Surrogate-model predictions

Calculations on YIr2 (110)/RhF3 (01-12) with ML-r²SCAN+rVV10 (remark: this method failed a lab check: work of separation) yield a work of separation of 3.35 J/m².
With ML-r²SCAN+rVV10, we obtain for the V2C (110)–Sb (0001) interface (remark: this method has passed no lab check, and failed one on pairs that react) a work of separation of 2.03 J/m².
Calculations on Bi2MgO6 (101)/TiS2 (0001) with ML-r²SCAN+rVV10 yield a work of separation of 0.49 J/m².
With ML-r²SCAN+rVV10, we obtain for CoGa3 (001)/cubic La (111) a work of separation of 2.87 J/m².